Estimated by a model fitted to DFT

monoclinic zirconium dioxide, (C_{Zr} + W_{Zr}) complex
functional: ML-predicted DFT-HSE06
remark: shallow levels aren't counted
(+1/+2) charge transition level above the VBM: 3.2 eV

monoclinic hafnia (P2₁/c, no. 14), (N_{O} + Sn_{Hf}) complex
functional: ML-predicted DFT-HSE06
remark: shallow levels aren't counted
(+2/+3) charge transition level above the VBM: 1.4 eV

4H-silicon carbide, (Coᵢ + Mnᵢ) complex
functional: surrogate DFT-HSE06
remark: shallow levels aren't counted
(+2/+3) charge transition level above the VBM: 0.31 eV

diamond cubic silicon (Fd-3m, no. 227), (O_{Si} + Nᵢ) complex
functional: ML-predicted DFT-HSE06
remark: shallow levels aren't counted
(0/+1) charge transition level above the VBM: 0.67 eV